{"compound": "In4GaN5", "space_group": "Cmc21", "system": "(010) surface", "method": "ML-r2SCAN+rVV10", "IP [eV]": 5.38}